Estimated by a model fitted to DFT

## orthorhombic CaAg(001)/tetragonal LaOCl(001) interface
ML-r2SCAN+rVV10 results
remark: this method failed a lab check: work of separation
work of separation: 0.45 J/m²

## tetragonal SrNb4O6(001)/α-GaGeTe(0001) interface
ML-r2SCAN+rVV10 results
remark: this method failed a lab check: work of separation
work of separation: 0.71 J/m²

## Ir(111)/WO2(100) (tugarinovite type) interface
ML-r2SCAN+rVV10 results
remark: this method has passed no lab check, and failed one on pairs that react
work of separation: 2.04 J/m²

## rock-salt KI(100)/tetragonal CuBSe2(101) interface
ML-r2SCAN+rVV10 results
work of separation: 0.42 J/m²

## α-Pt2Si(100)/cubic BaSnO3(100) interface
ML-r2SCAN+rVV10 results
remark: this method failed a lab check: work of separation
work of separation: 1.68 J/m²

## hexagonal TiSe(10-10)/tetragonal BaAl2Te4(100) interface
ML-r2SCAN+rVV10 results
remark: this method failed a lab check: work of separation
work of separation: 0.51 J/m²

## D0a TaNi3(001)/cubic YPd3(100) interface
ML-r2SCAN+rVV10 results
work of separation: 3.59 J/m²

## cubic Rb2O(111)/orthorhombic BaSiO3(001) interface
ML-r2SCAN+rVV10 results
work of separation: 0.48 J/m²

## Pm-3m LaMg(111) on P63/mmc Nd(0001)
ML-r2SCAN+rVV10 results
work of separation: 1.65 J/m²

## MAX-phase Zr2InN(0001)/fcc Al(111) interface
ML-r2SCAN+rVV10 results
work of separation: 3.47 J/m²

## tetragonal TiH2(112)/fcc Au(111) interface
ML-r2SCAN+rVV10 results
work of separation: 2.27 J/m²

## Pd(001)/HfC(001) (rock salt type) interface
ML-r2SCAN+rVV10 results
remark: this method has passed no lab check, and failed one on pairs that react
work of separation: 3.15 J/m²

## cubic BP(110)/monoclinic Cu2GeSe3(010) interface
ML-r2SCAN+rVV10 results
work of separation: 1.32 J/m²

## C15 ScNi2(110)/skutterudite IrAs3(110) interface
ML-r2SCAN+rVV10 results
remark: this method failed a lab check: work of separation
work of separation: 3.49 J/m²

## Fm-3m YH2(111) on C2/m TaTe2(20-1)
ML-r2SCAN+rVV10 results
work of separation: 1.38 J/m²

## monoclinic TaSe3(10-1)/hexagonal InN(0001)B interface
ML-r2SCAN+rVV10 results
remark: this method failed a lab check: work of separation
work of separation: 0.56 J/m²

## D03 LaMg3(111)/tetragonal Y2BiO2(001) interface
ML-r2SCAN+rVV10 results
work of separation: 2.32 J/m²

## Pt(111)/B-terminated W2B(001) (CuAl2 type) interface
ML-r2SCAN+rVV10 results
remark: this method has passed no lab check, and failed one on pairs that react
work of separation: 4.5 J/m²

## cubic TiRu(100)/cubic LaRu2(110) interface
ML-r2SCAN+rVV10 results
work of separation: 4.69 J/m²

## Cmcm ZrSi2(010) on I4/mmm Ba3In2O6(001)
ML-r2SCAN+rVV10 results
remark: this method failed a lab check: work of separation
work of separation: 1.74 J/m²

## Os(0001)/Al-terminated Nb2AlC(0001) (211 MAX type) interface
ML-r2SCAN+rVV10 results
remark: this method has passed no lab check, and failed one on pairs that react
work of separation: 4.75 J/m²

## cubic ScSe(100)/cubic IrP3(100) interface
ML-r2SCAN+rVV10 results
remark: this method failed a lab check: work of separation
work of separation: 2.33 J/m²

## tetragonal PdHg(110)/orthorhombic Sc2Te3(001) interface
ML-r2SCAN+rVV10 results
remark: this method failed a lab check: work of separation
work of separation: 1.06 J/m²

## hexagonal LaCu2(0001)/cubic LaRh2(111) interface
ML-r2SCAN+rVV10 results
work of separation: 2.83 J/m²

## tetragonal MnAl(201)/orthorhombic Cr3C2(100) interface
ML-r2SCAN+rVV10 results
work of separation: 4.42 J/m²

## orthorhombic FeP2(010)/orthorhombic BeSiN2(010) interface
ML-r2SCAN+rVV10 results
work of separation: 2.37 J/m²

## L12 VIr3(110)/cubic Cu3Au(100) interface
ML-r2SCAN+rVV10 results
work of separation: 4.08 J/m²

## cubic Nb3Pt(110)/kesterite Cu2ZnSnS4(100) interface
ML-r2SCAN+rVV10 results
remark: this method failed a lab check: work of separation
work of separation: 3.07 J/m²

## Fd-3m TiW(111) [bcc (111)] on Cmc21 Sr2Nb2O7(010)
ML-r2SCAN+rVV10 results
remark: this method failed a lab check: work of separation
work of separation: 2.62 J/m²

## L10 NbIr(101)/tetragonal Ta5Si3(110) interface
ML-r2SCAN+rVV10 results
work of separation: 4.85 J/m²

## antifluorite Ir2P(100)/C15 HfMo2(111) interface
ML-r2SCAN+rVV10 results
work of separation: 6.57 J/m²

## hexagonal MoN(10-10)/tetragonal FePt(100) interface
ML-r2SCAN+rVV10 results
work of separation: 3.96 J/m²